Source of all values: a machine-learned model estimating the named method's output, not calculations or measurements. Some random noise has been added.

We consider Co at a substitutional site complexed with Sn at a substitutional site in Si, for which the ML-estimated HSE06 complex binding energy (positive if bound) for neutral defects is 0.30 eV.
Question: For the ScRu (relaxed from COD 1523180)/Si(100) interface with Te occupying one Si site (remark: an idealized interface), what is the segregation energy (dopant energy at the best interface site minus that inside the semiconductor) in ML-estimated r2SCAN? Answer: about -1.6 eV.
[ML-estimated r2SCAN] The interfacial work of separation for Rh(111) bonded to rock salt-type LiF(001) with an amount of O equivalent to 0.36 ML in between (remark: not checked against measurements) is 0.1 J m-2.
This section concerns Cl on As's site next to Na on B's site in cubic BAs (F-43m), whose association energy for neutral defects (energy cost of separating the pair) in ML-estimated HSE06 is 3.85 eV.
Within ML-estimated r2SCAN, the segregation energy for the Zr2Rh/Ge(111) interface with In on the Ge sublattice (remark: an idealized interface) comes to -1.0 eV.
The ML-estimated r2SCAN data give the interfacial segregation energy (energy at the preferred interface site, taking the semiconductor interior as zero) for N on a host lattice site at the boundary between Si(100) and a film of Ba (remark: an idealized interface) as -1.3 eV.
